Within ML-r2SCAN meta-GGA, the (111) face of orthorhombic Al6Fe (Cmcm, No. 63) is found to have a workfunction of 4.25 eV.
Al-B-Zr-Si-O glass (cation ratio Al:B:Zr:Si = 34:27:23:16) was studied in ML-r2SCAN+rVV10 (remark: a learned potential made the glass), where its dens. equals 3.30 g/cm^3.
Within ML-r2SCAN with HSE06's shift, P-Al-Zr-O glass (cation ratio P:Al:Zr = 40:37:23) (remark: a learned potential made the glass; this method failed a lab check) is found to have a predicted optical band gap (Tauc) of 5.78 eV.
Within ML-r2SCAN+U, Mg2N4O9 (R-3) is found to have a predicted band gap of 3.12 eV.